ML-r2SCAN predicts that CaZr2Cu2Sn2Rh [R-3m] has a plasma frequency ωp of 2.64 eV.

ML-r2SCAN predicts that ScAgIn6 [Cmmm] has a plasma frequency ωp of 5.41 eV.